1. Rb<sub>3</sub>PS<sub>4</sub> in #62, (111) surface plane: ML-DFT-r2SCAN ionisation energy 4.10 eV
2. Sr<sub>4</sub>RhAg<sub>3</sub> in #25, (001) surface plane: ML-DFT-r2SCAN work function Φ 2.40 eV
3. Ti<sub>3</sub>C<sub>2</sub>Sb in #71, C and Sb on each other's sites, charge: 0: ML-DFT-r2SCAN defect formation energy E<sub>form</sub> of a closely spaced antisite pair 4.24 eV
4. AlBr3 in R-3: ML-r²SCAN+U+rVV10 (remark: without LO-TO splitting) maximum zone-center phonon frequency (no LO-TO splitting) 356 cm⁻¹
5. CuTaS<sub>2</sub> in #186, (0001) surface plane: ML-r²SCAN+rVV10 surface energy per unit area 1.06 J m-2
6. Sr<sub>2</sub>MgSi<sub>2</sub>O<sub>7</sub> in #113, (201) surface plane, from the bulk band edges: ML-DFT-HSE06 ionisation energy 7.43 eV
7. Mg<sub>3</sub>Au<sub>2</sub>Sn<sub>4</sub> in #12: ML-DFT-r2SCAN elastic shear modulus 13.1 GPa
8. LiYRu<sub>2</sub>B<sub>8</sub> in #26, (010) surface plane: ML-DFT-r2SCAN surface energy per unit area 2.45 J m-2